Properties predicted by machine learning for possibly hypothetical materials (not calculations):

formula	method	remark	formation energy [eV/atom]
amorphous Cr53Si47 oxide	ML-r²SCAN	a learned potential made the glass	-2.45